Estimates, from a fitted model

Columns: ML-estimated band gap [electron volts]; ML-estimated formation enthalpy [eV/atom]; ML-estimated electronic dielectric constant; ML-estimated Debye temperature [kelvin]; ML-estimated total thermal conductivity [W/m·K]
SrK₂GeS₄ 3.76 -1.46 4.04 243 1.32
Cu₂Zn₀.₁Cd₀.₉SnS₄ 1.39 -0.54 7.4 273 3.18
Bi0.87Sb1.13S3 1.37 -0.30 12.6 200 0.81
Sn₃ZnCs₂S₈ 2.77 -0.88 4.51 188 0.75
Ag0.2Cu1.8FeSnSe4 1.11 -0.34 11.5 227 1.87
Er5S7 2.67 -2.34 6.3 276 2.48
CaSO 2.89 -2.18 4.38 400 3.74
WSnCu₆Se₈ 1.06 -0.35 8.3 214 1.96
KLi1.7Ag0.3O3H3 4.11 -1.46 2.45 351 1.62
KIn0.98Tl0.02Se2 2.58 -1.05 5.1 181 1.21
CsZr₀.₄₉Mo₁.₅₁O₆ (Fd3̄m) 3.40 -2.40 3.44 251 1.55
PbK₂MgSe₄ 1.77 -1.02 5.5 164 0.79
Li₂GePbS₁.₆Se₂.₄ 1.93 -0.84 7.7 218 1.00
Au₂Bi₃Se₇I 0.75 -0.22 14.4 146 0.472
ZnHgO₄C₄N₄ 4.09 -0.44 2.84 221 1.86
GaCa₂Se₄ 2.10 -1.53 5.4 222 1.22
Ge₄P₄Ru 1.46 -0.33 14.8 454 6.9
Au₃DyCl₁₂ 2.29 -0.88 3.84 125 0.93
Se₂ClO 2.45 -0.35 4.72 156 1.60
HfCaSi₂O₇ 7.06 -3.45 3.04 547 3.97
HgCaSF (P4/nmm) 2.39 -2.15 5.2 227 1.40
IrRe₀.₉₅Ca₀.₀₅O₄ 0.72 -1.31 10.0 421 8.8
Tl2Al3AgSe6 2.13 -0.79 6.2 167 0.468
In₃KAs₂S₁₀ 2.39 -0.57 5.5 209 0.94